Estimates, from a fitted model

Columns: ML-estimated linear thermal expansion coefficient [ppm/K]; ML-estimated Hill shear modulus [GPa]; ML-estimated atomic volume [Å³ per atom]; ML-estimated bulk modulus [GPa]
HfGaBr3Cl4 | 26.6, 7.0, 30, 12.3
LaCr0.94Mg0.06O3 | 8.9, 100, 11.7, 185
Zn0.85Co0.15WO4 | 8.8, 52, 11.3, 146
ZrBe13 | 8.7, 137, 9.0, 125
Zr3C2 | 6.4, 104, 15.4, 166
Ba4YB3O10 | 11.5, 34.4, 15.2, 76
Rb4CoBr3Cl3 | 31.3, 7.5, 33, 16.3
TlNdP2O8 | 8.9, 42.6, 12.9, 95